Surrogate-model predictions

{"compound": "Ti2GaC(0001) [P63/mmc]/HoTl(111) [Pm-3m]", "method": "estimated r²SCAN+rVV10", "work per unit area to separate the interface into two free surfaces [J/m^2]": 3.02}
{"compound": "Ag2O3(010) [Fdd2]/GeSe(001) [Pnma]", "method": "estimated r²SCAN+rVV10", "work per unit area to separate the interface into two free surfaces [J/m^2]": 2.89}
{"compound": "P63/mmc Ti(10-11) on P21/m Ir4Si5(001)", "method": "estimated r²SCAN+rVV10", "work per unit area to separate the interface into two free surfaces [J/m^2]": 4.55}
{"compound": "P-62m CaP(10-10) on Pbam Bi2Al4O9(010)", "method": "estimated r²SCAN+rVV10", "work per unit area to separate the interface into two free surfaces [J/m^2]": 1.54}